| Compound | Symmetry | Theory | Estimated least direct gap slope with log volume [eV] |
|---|---|---|---|
| FrNaHgSe2 | No. 41 | ML-r2SCAN+rVV10 | -0.7 |
| Ca3(SO3)2(SO4) | No. 4 | ML-r2SCAN meta-GGA | -0.8 |